compound  symmetry  functional  highest polar longitudinal optical phonon frequency [cm-1]
Ca3Sb4O6H6  R3, no. 146  ML-r2SCAN+U and HSE06  3175
barium indium gallium sulfide Ba2InGaS5  Cmc21, no. 36  ML-r2SCAN+rVV10 and r2SCAN  392
Ca2Ag2US6  C2/m  ML-r2SCAN+rVV10 and r2SCAN  357
PdGaOsAsTe2  P21/c, no. 14  ML-DFT (r2SCAN)  262
magnesium aluminum tin antimonide MgAl2SnSb4  I-4, no. 82  ML-DFT (r2SCAN)  319
BaSr2NiMo2O10  Fm-3m  ML-PBEsol+U  801
samarium thulium zirconium oxide Sm6Tm2Zr7O26  P21, no. 4  ML-DFT (r2SCAN)  733
Mg2HgZnS4  I-42m  ML-DFT (r2SCAN)  393
cesium erbium zinc sulfide CsErZnS3  Cmcm, no. 63  ML-r2SCAN and r2SCAN+rVV10  341
LiYbF4  I41/a  ML-r2SCAN and HSE06  595
BaYAlTiO6  Pc  ML-DFT (r2SCAN)  771
magnesium cadmium oxide Mg31CdO32  Pm-3m, no. 221  ML-DFT (r2SCAN)  700
Li2HoWO6F  P-1, no. 2  ML-DFT (r2SCAN)  1049
SnVSi2O6  C2/c, no. 15  ML-r2SCAN+U and HSE06  1130
SrGeP2  C2/c, no. 15  ML-DFT (r2SCAN)  402
Sr4Sb2O  I4/mmm, no. 139  ML-r2SCAN and r2SCAN+rVV10  349
Sr2CaSbAs  Cmc21, no. 36  ML-r2SCAN+rVV10 and r2SCAN  236
CdSO4  P2/m, no. 10  ML-DFT (r2SCAN)  1271
cesium thallium fluoride Cs3TlF6  I4/mmm, no. 139  ML-r2SCAN and HSE06  461
BiNi2VO6  Pnma  ML-DFT (r2SCAN)  908
silver mercury fluoride AgHgF6  R-3, no. 148  ML-r2SCAN and HSE06  560
CuAsF6  R-3, no. 148  ML-r2SCAN and HSE06  676
Ag2Sc2ZrS6  P-31m  ML-r2SCAN and PBEsol+U  359
cesium sodium sulfide CsNaS  C2/m, no. 12  ML-DFT (r2SCAN)  264